Estimates for ideal, clean interfaces

crystal & method & remark & work of separation [J/m2] \\
\hline
L12 Ni$_{3}$Si(100)/trigonal Pd$_{3}$P$_{2}$S$_{8}$(0001) junction & surrogate r²SCAN+rVV10 & this method failed a lab check: work of separation & 1.65 \\